Machine-learning estimates, not calculations

Within estimated r2SCAN+rVV10, a CuZn (110) coating on TiO₂ (100) (rutile type) (remark: this method failed a lab check: a work of adhesion's change between two substrates) is found to have an ideal work of separation (W_sep) of 0.57 J m-2.

Within estimated r2SCAN+rVV10, hexagonal BaAgP (101̄0)/orthorhombic PbCl₂ (100) is found to have a separation work of 0.99 J m-2.

Within estimated r2SCAN+rVV10, tetragonal MoSi₂ (001)/cubic Y₂Ti₂O₇ (100) (remark: this method failed a lab check: work of separation) is found to have a separation work of 1.65 J m-2.

Within estimated r2SCAN+rVV10, orthorhombic ZrGe₂ (010)/hexagonal ZnO (112̄0) (remark: this method failed a lab check: work of separation) is found to have a separation work of 2.58 J m-2.

orthorhombic BaCeO₃ (010)/cubic GaSb (110) was studied in estimated r2SCAN+rVV10, where its separation work equals 0.64 J m-2.

Cmcm BaZnOS(011) on I222 Ag2BaSnSe4(001) was studied in estimated r2SCAN+rVV10, where its separation work equals 0.63 J m-2.

orthorhombic Cr₃C₂ (001)/tetragonal WO₃ (001) was studied in estimated r2SCAN+rVV10 (remark: this method failed a lab check: work of separation), where its separation work equals 1.78 J m-2.

tetragonal TiAl (101)/orthorhombic BaNb₂O₆ (001) was studied in estimated r2SCAN+rVV10 (remark: this method failed a lab check: work of separation), where its separation work equals 1.93 J m-2.

P-4m2 InGaSb2(100) [zincblende (110)] on P21/m ZrSe3(001) was studied in estimated r2SCAN+rVV10, where its separation work equals 0.25 J m-2.

tetragonal Hf₅Te₄ (110)/bcc W (111) was studied in estimated r2SCAN+rVV10, where its separation work equals 2.15 J m-2.

trigonal Pr₂O₂S (011̄1)/hexagonal AlN (101̄0) was studied in estimated r2SCAN+rVV10, where its separation work equals 1.41 J m-2.

Within estimated r2SCAN+rVV10, P63/mmc Er(10-10) on F-43m ZnS(110) (remark: this method failed a lab check: work of separation) is found to have a separation work of 2.04 J m-2.

fluorite-type PrH₂ (111)/monoclinic As₂Te₃ (100) was studied in estimated r2SCAN+rVV10 (remark: this method failed a lab check: work of separation), where its separation work equals 1.02 J m-2.

Fm-3m Pt(100) on Pnma Pd3B(001) was studied in estimated r2SCAN+rVV10, where its separation work equals 3.61 J m-2.

Within estimated r2SCAN+rVV10, tetragonal W₂B (001)/zinc-blende BeTe (110) (remark: this method failed a lab check: work of separation) is found to have a separation work of 2.35 J m-2.

Within estimated r2SCAN+rVV10, a Be (0001) coating on fluorite-type ThO₂ (111) (remark: this method failed a lab check: a work of adhesion's change between two substrates) is found to have an ideal work of separation (W_sep) of 1.04 J m-2.

cubic TiW (100) [bcc (100)]/CaCu5-type ThIr₅ (0001) was studied in estimated r2SCAN+rVV10, where its separation work equals 5.88 J m-2.

Within estimated r2SCAN+rVV10, fcc Pd (111)/tetragonal Zr₂Ni (101) is found to have a separation work of 4.87 J m-2.

Within estimated r2SCAN+rVV10, cubic La₂Hf₂O₇ (110)/orthorhombic YFeO₃ (001) is found to have a separation work of 1.28 J m-2.

rhombohedral CaMgC₂O₆ (101̄1)/TiO₂ (101) (P4₂/mnm) was studied in estimated r2SCAN+rVV10, where its separation work equals 0.65 J m-2.

Within estimated r2SCAN+rVV10, Im-3m Na(100) on Pnma BaBr2(001) (remark: this method failed a lab check: work of separation) is found to have a separation work of 0.34 J m-2.

A15 Nb₃Au (100)/hexagonal AuSn (0001) was studied in estimated r2SCAN+rVV10, where its separation work equals 3.36 J m-2.

Within estimated r2SCAN+rVV10, a CoAl (110) coating on SiO₂ (100) (rutile type) (remark: this method failed a lab check: a work of adhesion's change between two substrates) is found to have an ideal work of separation (W_sep) of 0.44 J m-2.

tetragonal CdZnTe₂ (112) [zincblende (110)]/cubic Cs₂GeF₆ (110) was studied in estimated r2SCAN+rVV10, where its separation work equals 0.28 J m-2.

hexagonal Ru₇B₃ (101̄0)/rhombohedral KLaO₂ (0001) was studied in estimated r2SCAN+rVV10 (remark: this method failed a lab check: work of separation), where its separation work equals 0.68 J m-2.

Within estimated r2SCAN+rVV10, Fm-3m SrCl2(111) on Fm-3m NaH(100) is found to have a separation work of 0.18 J m-2.

Within estimated r2SCAN+rVV10, C49 ZrSi₂ (010)/orthorhombic Ag₃Sn (100) is found to have a separation work of 2.1 J m-2.

I-42m Cu2CdGeTe4(110) on I41/a BaMoO4(101) was studied in estimated r2SCAN+rVV10, where its separation work equals 0.36 J m-2.

pyrite-type PdAs₂ (100)/hexagonal Pt₂B (0001) was studied in estimated r2SCAN+rVV10, where its separation work equals 2.6 J m-2.

Within estimated r2SCAN+rVV10, orthorhombic YSi (010)/tetragonal CuGaSe₂ (110) (remark: this method failed a lab check: work of separation) is found to have a separation work of 1.52 J m-2.

tetragonal FePt (001)/rhombohedral NiS (112̄0) was studied in estimated r2SCAN+rVV10, where its separation work equals 3.37 J m-2.

Within estimated r2SCAN+rVV10, orthorhombic MgGeN₂ (100)/olivine-type Ca₂GeO₄ (100) is found to have a separation work of 1.86 J m-2.